Machine-learning estimates, not calculations

{"compound": "monoclinic HfO2", "space_group": "P21/c, #14", "system": "hafnium on the oxygen site adjacent to a vacant oxygen site (Hf_{O}–Va_{O})", "method": "estimated HSE06", "remark": "shallow levels aren't counted", "transition level below conduction band (-1/-2) [eV]": 0.69}
{"compound": "4H-SiC", "system": "manganese-on-silicon substitution adjacent to a sulfur-on-carbon substitution (Mn_{Si}–S_{C})", "method": "ML-predicted HSE06", "binding energy (positive if they attract) (Mn_Si(-1) + S_C(+2) → Mn_Si–S_C(+1)) [eV]": 1.76}